Ge1 Hf1 Te3 (01-15) (R3c, no. 161)
functional: ML-r2SCAN+rVV10
specific surface energy: 0.38 J m-2